Estimated by a model fitted to DFT

crystal, space group, case, method, result
diamond-cubic germanium, Fd3̄m, complex of substitutional Te and substitutional Si (Te_Ge–Si_Ge), ML-estimated DFT-HSE06, binding energy (isolated defects minus complex) for Si_Ge× + Te_Ge•• ⇌ (Si_Ge-Te_Ge)•• -0.08 eV
monoclinic HfO2, P21/c, N on O's site next to Sn on Hf's site, ML-estimated DFT-HSE06, binding energy (isolated defects minus complex) for neutral pair from neutral constituents 0.31 eV
2H-moly disulfide, -, complex of a Mn dopant on a Mo site and a Cl dopant on a S site (Mn_Mo–Cl_S), ML-DFT-HSE06, binding energy (isolated defects minus complex) for E_F at midgap 0.73 eV
diamond cubic elemental silicon, Fd3̄m, complex of Cl at an interstitial site and substitutional I (Clᵢ–I_Si), ML-predicted DFT-HSE06, binding energy (isolated defects minus complex) for I_Si× + Clᵢ× ⇌ (I_Si-Clᵢ)× 1.42 eV
low quartz (silicon(IV) oxide), -, complex of an O self-interstitial and a Ca dopant on a Si site (Oᵢ–Ca_Si), ML-estimated DFT-HSE06, binding energy (isolated defects minus complex) for Ca_Si′′ + Oᵢ′′ ⇌ (Ca_Si-Oᵢ)′′′′ -1.89 eV
hexagonal boron nitride, -, complex of an O dopant on a N site and a Hf dopant on a B site (O_N–Hf_B), ML-estimated DFT-HSE06, binding energy (isolated defects minus complex) for Hf_B• + O_N• ⇌ (Hf_B-O_N)•• -0.26 eV
4H-carborundum, -, complex of a Sc dopant on a Si site and a Cl dopant on a C site (Sc_Si–Cl_C), ML-DFT-HSE06, binding energy (isolated defects minus complex) for neutral pair from neutral constituents 3.44 eV
sinoite (disilicon dinitride oxide), -, complex of a Mn dopant on a Si site and an Al dopant on a Si site (Mn_Si–Al_Si), surrogate DFT-HSE06, binding energy (isolated defects minus complex) for Al_Si′ + Mn_Si× ⇌ (Al_Si-Mn_Si)′ 0.18 eV
C, Fd-3m, Mg on C's site next to interstitial Ni, estimated DFT-HSE06, binding energy (isolated defects minus complex) for Mg_C′ + Niᵢ× ⇌ (Mg_C-Niᵢ)′ 3.52 eV
monoclinic gallium sesquioxide, -, complex of a Mo dopant on a Ga site and a Hf dopant on a Ga site (Mo_Ga–Hf_Ga), surrogate DFT-HSE06, binding energy (isolated defects minus complex) for neutral pair from neutral constituents 0.07 eV
α-aluminum(III) oxide, -, complex of a C dopant on an Al site and a Ba dopant on an Al site (C_Al–Ba_Al), surrogate DFT-HSE06, binding energy (isolated defects minus complex) for neutral pair from neutral constituents 4.89 eV
wurtzite ZnO, P63mc, Sc on Zn's site next to interstitial N, estimated DFT-HSE06, binding energy (isolated defects minus complex) for E_F at the CBM 1.14 eV